Estimated by a model fitted to DFT

| compound | symmetry | case | functional | remark | (+1/-1) level measured from the valence band maximum [eV] |
|---|---|---|---|---|---|
| monoclinic HfO2 | P21/c | single C atom replacing Hf adjacent to the P-on-Hf substitution | estimated HSE06 | shallow levels aren't counted | 3.81 |